These calculated values have been blurred a little, so none is exact

HfSiO4 in I41/amd, substitutional fluorine on the oxygen sublattice next to lanthanum replacing a hafnium atom
functional: approximate HSE06
binding energy (positive if they attract) (F_O(+1) + La_Hf(0) → F_O–La_Hf(+1)): 0.59 eV

rutile SnO2, Al-on-Sn substitution and the Zn_Sn substitutional defect on neighbouring sites
functional: approximate HSE06
remark: the host may rearrange around Al_Sn–Zn_Sn(-1)
binding energy (positive if they attract) (Al_Sn(-1) + Zn_Sn(0) → Al_Sn–Zn_Sn(-1)): 0.93 eV

beta-Ga2O3 in C2/m, S_O-Ga_i pair
functional: approximate HSE06
binding energy of the neutral pair: 0.01 eV

zircon (ZrSiO4), N-on-O substitution adjacent to one Al atom in place of a host Si atom
functional: approximate HSE06
complex binding energy with E_F at the host's own trapped electron's level: -0.94 eV

monoclinic ZrO2, Nb on Zr's site next to Sr on Zr's site
functional: approximate HSE06
binding energy when E_F lies at the conduction band's bottom: -0.39 eV

ZnTe in F-43m, complex of N substituting for Te and a vacancy on the Zn site
functional: approximate HSE06
remark: N_Te–v_Zn can rearrange into a lower defect
fixed-charge binding energy (q = -3): -1.3 eV

wurtzite GaN, first-neighbour pair formed by the C-on-Ga substitution and C occupying one Ga site
functional: approximate HSE06
binding energy (positive if they attract) (Fermi level at mid-gap): 0.63 eV

wurtzite AlN, Ga-on-Al substitution next to Li at a site normally held by Al
functional: approximate HSE06
binding energy when E_F lies at the valence band's top: -0.25 eV

o-HfO2 in Pca21, nearest-neighbor pair of a Sc_Hf substitution and N substituting for O
functional: approximate HSE06
binding energy (attraction positive) for N_O(+4) + Sc_Hf(-1) → N_O–Sc_Hf(+3): 1.57 eV

2H-MoS2 in P63/mmc, first-neighbour pair formed by the O_S substitutional defect and the Cl_S substitutional defect
functional: approximate HSE06
binding energy for Cl_S(+1) + O_S(0) → Cl_S–O_S(+1): 0.48 eV

bixbyite Y2O3, Hf_Y-V_O complex
functional: approximate HSE06
binding energy of the neutral pair: 0.55 eV

HfZrO4 in Pc, F on O's site next to interstitial O, an ordered alloy
functional: approximate HSE06
remark: F_O–O_i(-1) has rearranged away from the named sites
fixed-charge binding energy for F_O(+1) + O_i(-2) → F_O–O_i(-1): 0.77 eV